Estimates, from a fitted model

For each compound: ML-estimated fundamental band gap [electronvolts]; ML-estimated Young's modulus [GPa]; ML-estimated atomic volume Ω [Å³]; ML-estimated formation enthalpy [eV per atom]
As1 S11 Ta2 Tl3, 1.81 29.2 25 -0.57
Na0.9K0.1FeO2, 2.46 88 13.4 -1.80
Hg3N2, 0.90 49.6 18.4 0.44
Zr0.98K0.02S2, 1.85 60 23 -1.77
Ga0.99Cu0.01P, 2.27 133 20 -0.51
Li0.19Ag0.81GaSe2 [I-42d], 1.93 48.8 24 -0.61
In0.88Co0.12TaO4, 4.10 213 11.9 -2.61
Dy4Ti0.92Ge0.08Se4S4, 0.58 86 23 -1.97
Mg2NbGaO6, 4.32 226 10.5 -2.84
Mg0.85Ni0.15SeO4, 4.32 93 12.3 -1.56
Co0.98Cu0.02VSe [P21/c], 0.24 134 14.3 -0.51
Tb0.02Ba2Hf0.98F8 [Pnma], 9.03 64 15.1 -4.20
La1 S3 Sb1, 1.68 55 25 -1.39
Ga3 Sb1 Te6, 0.96 39.0 32 -0.37
YbTa0.1Nb0.9O4, 4.74 197 11.9 -3.41
CsTm3S5, 2.65 76 26 -2.25
K2 Sb6 Se7 Te6 Zn3, 1.07 31.9 30 -0.44
AgSc0.19Co0.81O2, 1.51 131 11.4 -1.19
As1 Rb1 S1 Te1, 1.36 22.4 32 -0.62
RbMgAs, 1.24 42.9 29 -0.79
TaAg0.9K0.1S3, 0.91 86 19.4 -0.83
Li2Te0.02S0.98, 4.10 73 15.8 -1.53
ordered Zn0.75Cd0.25Te, 2.00 54 29 -0.56
Ga1 S6 Sc3 [Cmc21], 2.34 93 20 -1.86